Formula; Theory; Remark; CBO (GaAs0.625Sb0.375 − Al0.75Ga0.25Sb) [eV]
junction between Al0.75Ga0.25Sb and GaAs0.625Sb0.375, coherently strained to (001)-oriented In0.375Al0.625As; ML-HSE06 + SOC; this method failed a lab check; -0.3